Predictions of a model fitted to DFT for known or invented materials (not calculations).

With ML-r2SCAN+rVV10, we obtain for Cr(110) on WSi2(110) (molybdenum disilicide structure) (remark: this method failed a lab check) a work of interfacial separation per unit area of 4.5 J/m2.